orthorhombic In3Te4I (space group #33) by ML-r²SCAN+rVV10 => shear modulus 10.5 GPa
interface of Al0.125Ga0.875P with Al0.5Ga0.5As0.5625P0.4375, (110) orientation, at the in-plane lattice constant of GaAs by ML-HSE06 + SOC (remark: this method failed a lab check) => CBO (second layer relative to the first layer) 0.13 eV
tetragonal Ce3Zr6Ag4Sb8 (cerium zirconium silver antimonide) (space group #129), (1 1 2) face by ML-DFT (r2SCAN) => r²SCAN adsorption energy of O -2.61 eV
hexagonal Sr-Au-Zn compound SrAu3Zn2 (space group #191), neutral zinc-site vacancy (V_Zn), Zn-rich chemical potentials by ML-DFT (r2SCAN) => defect formation energy 0.64 eV
tetragonal Na7Sc3Re21Ge14Sb4 (space group #99) by ML-DFT (r2SCAN) => formation enthalpy -0.20 eV per atom
amorphous Si59Mg27B14 oxide by ML-r²SCAN+rVV10 (remark: a learned potential made the glass) => Young's modulus of elasticity 71 GPa
Si(111) with a Zr2Pd overlayer, with interfacial H by ML-DFT (r2SCAN) => energy per unit interface area -0.46 J m-2
trigonal BiHfIrO6 (bismuth hafnium iridium oxide) (space group #163) by ML-DFT (r2SCAN) => shear modulus 56 GPa